Estimated by a model fitted to DFT

| compound | space group | case | theory | result |
|---|---|---|---|---|
| diamond-cubic Ge | - | Cu_i-Bi_Ge associate | ML-HSE06 | association energy for neutral pair from neutral constituents (energy released on pairing) -0.04 eV |
| diamond cubic Si | - | Mn_i-Fe_i associate | ML-estimated HSE06 | association energy for Fe_i^{0} + Mn_i^{0} ⇌ (Fe_i–Mn_i)^{0} (energy released on pairing) 0.57 eV |
| α-quartz SiO2 | - | Na_i-K_Si associate | ML-estimated HSE06 | association energy for K_Si^{+} + Na_i^{+} ⇌ (K_Si–Na_i)^{2+} (energy released on pairing) 0.03 eV |
| tetragonal SrTiO3 | I4/mcm | B on Sr's site next to Re on Sr's site | estimated HSE06 | association energy for B_Sr^{+} + Re_Sr^{4+} ⇌ (B_Sr–Re_Sr)^{5+} (energy released on pairing) 0.39 eV |